Estimates for ideal, clean interfaces

compound & theory & work of separation [J/m2] \\
\hline
Pbcm CaNb2O4(011) on C2/m ZnV2O6(10-1) & ML-estimated r2SCAN+rVV10 & 2.18 \\